Machine-learning estimates, not calculations

surrogate r²SCAN predicts that interstitial vanadium diffusion in ZrO₂ (space group P2₁/c) (monoclinic, 2+ charge state) has a migration barrier of 2.7 eV.